Machine-learning estimates for possibly hypothetical materials (not calculations).

LaCuO2 [R-3m]
functional: ML-r2SCAN
polaronic hole mass: 6.6 m₀

Y2Ta4W3 [Cmm2]
functional: ML-r2SCAN
K: 150 GPa